Estimates for ideal, clean interfaces

estimated r2SCAN+rVV10 gives hexagonal Mg (0001) with an orthorhombic CaAg (001) overlayer a work of separation W<sub>sep</sub> of 1.4 J/m2.
estimated r2SCAN+rVV10 gives orthorhombic Ta<sub>3</sub>S<sub>2</sub> (010) with an α-Al (111) overlayer a work of separation W<sub>sep</sub> of 0.5 J/m2.
estimated r2SCAN+rVV10 gives C2/m Gd3BiO3(100) on Pm-3m KMgH3(110) a work of separation W<sub>sep</sub> of 1.2 J/m2.
estimated r2SCAN+rVV10 gives trigonal SrZn<sub>2</sub>As<sub>2</sub> (0001) with a bcc V (110) overlayer (remark: this method failed a lab check: work of separation) a work of separation W<sub>sep</sub> of 2.5 J/m2.
estimated r2SCAN+rVV10 gives cubic Fe (110) with a D022 NbGa<sub>3</sub> (001) overlayer a work of separation W<sub>sep</sub> of 3.8 J/m2.
estimated r2SCAN+rVV10 predicts that cubic AgCl (110) with a cubic CsPbF<sub>3</sub> (110) overlayer has a work of separation W<sub>sep</sub> of 0.5 J/m2.
estimated r2SCAN+rVV10 predicts that tetragonal TaMoN (001) with a tetragonal NbAs (101) overlayer has a work of separation W<sub>sep</sub> of 1.5 J/m2.
estimated r2SCAN+rVV10 predicts that P63/mmc Tm(10-10) on P63/mmc Ho(10-11) has a work of separation W<sub>sep</sub> of 2.2 J/m2.
estimated r2SCAN+rVV10 gives layered antiperovskite Na<sub>4</sub>OI<sub>2</sub> (001) with a cubic AuZn (110) overlayer (remark: this method failed a lab check: work of separation) a work of separation W<sub>sep</sub> of 0.4 J/m2.
estimated r2SCAN+rVV10 predicts that cubic BN (110) with a monoclinic HgCdO<sub>2</sub> (100) overlayer has a work of separation W<sub>sep</sub> of 1.5 J/m2.
estimated r2SCAN+rVV10 predicts that NaCl-type ErAs (100) with an orthorhombic Y<sub>3</sub>Ge<sub>5</sub> (010) overlayer has a work of separation W<sub>sep</sub> of 1.2 J/m2.
estimated r2SCAN+rVV10 gives cubic BaO (100) with a tetragonal CoGa<sub>3</sub> (100) overlayer (remark: this method failed a lab check: work of separation) a work of separation W<sub>sep</sub> of 1 J/m2.
estimated r2SCAN+rVV10 gives tetragonal Ag<sub>2</sub>BaGeS<sub>4</sub> (110) with a rhombohedral CdCN<sub>2</sub> (11-20) overlayer a work of separation W<sub>sep</sub> of 0.7 J/m2.
estimated r2SCAN+rVV10 gives Fm-3m Cs2PbCl6(100) on I-42m Cu2ZnGeS4(001) a work of separation W<sub>sep</sub> of 0.3 J/m2.
estimated r2SCAN+rVV10 gives orthorhombic GeS (100) with an A15 Cr<sub>3</sub>Si (110) overlayer (remark: this method failed a lab check: work of separation) a work of separation W<sub>sep</sub> of 3.4 J/m2.
estimated r2SCAN+rVV10 predicts that hexagonal ZnO (11-20) with a cubic LaZn (110) overlayer (remark: this method failed a lab check: work of separation) has a work of separation W<sub>sep</sub> of 2.1 J/m2.
estimated r2SCAN+rVV10 predicts that hexagonal LaBr<sub>3</sub> (10-10) with a B2 HoRh (110) overlayer (remark: this method failed a lab check: work of separation) has a work of separation W<sub>sep</sub> of 0.7 J/m2.
estimated r2SCAN+rVV10 gives I41md TaAs(001) on Cmcm ZrGe2(010) a work of separation W<sub>sep</sub> of 4.6 J/m2.
estimated r2SCAN+rVV10 gives cubic BaTe (100) with a rhombohedral BaSiF<sub>6</sub> (10-10) overlayer a work of separation W<sub>sep</sub> of 0.4 J/m2.
estimated r2SCAN+rVV10 predicts that β′-TaRu (110) with a tetragonal CoSn<sub>2</sub> (110) overlayer has a work of separation W<sub>sep</sub> of 3.4 J/m2.
estimated r2SCAN+rVV10 gives the Ir (111)/HfSi<sub>2</sub> (111) (C49 type) interface (remark: this method has passed no lab check, and failed one on pairs that react) a work of separation W<sub>sep</sub> of 4.5 J/m2.
estimated r2SCAN+rVV10 gives orthorhombic Al<sub>4</sub>CO<sub>4</sub> (010) with a fcc Au (100) overlayer (remark: this method failed a lab check: work of separation) a work of separation W<sub>sep</sub> of 1.1 J/m2.
estimated r2SCAN+rVV10 predicts that I4/mmm Gd2BiO2(101) on Fd-3m HfW2(110) has a work of separation W<sub>sep</sub> of 3 J/m2.
estimated r2SCAN+rVV10 gives NiAl(110) on BeAl2O4(101) (olivine structure) (remark: this method failed a lab check: a work of adhesion's change between two substrates) a work of separation W<sub>sep</sub> of 1.1 J/m2.
estimated r2SCAN+rVV10 gives C2/m NbSb2(10-1) on Im-3m K(100) a work of separation W<sub>sep</sub> of 1.2 J/m2.
estimated r2SCAN+rVV10 gives F-43m BP(110) on Pn-3m SiC2N4(110) a work of separation W<sub>sep</sub> of 0.7 J/m2.
estimated r2SCAN+rVV10 gives P-3m1 CaMg2N2(0001) on Ibam SiS2(110) a work of separation W<sub>sep</sub> of 0.2 J/m2.
estimated r2SCAN+rVV10 gives cubic SrTiO<sub>3</sub> (100) with a cubic CoGa (110) overlayer (remark: this method failed a lab check: work of separation) a work of separation W<sub>sep</sub> of 1.2 J/m2.
estimated r2SCAN+rVV10 gives trigonal CaMg<sub>2</sub>As<sub>2</sub> (10-11) with a cubic LaS (100) overlayer (remark: this method failed a lab check: work of separation) a work of separation W<sub>sep</sub> of 1 J/m2.
estimated r2SCAN+rVV10 predicts that cubic NiMnSb (111) with a tetragonal Hf<sub>2</sub>Ge (211) overlayer has a work of separation W<sub>sep</sub> of 3.1 J/m2.
estimated r2SCAN+rVV10 predicts that CoAl(110) on LiCl(001) (rock salt structure) (remark: this method failed a lab check: a work of adhesion's change between two substrates) has a work of separation W<sub>sep</sub> of 0.3 J/m2.
estimated r2SCAN+rVV10 gives I41/amd Sn(101) on P6/mmm LaZn5(10-10) a work of separation W<sub>sep</sub> of 1.9 J/m2.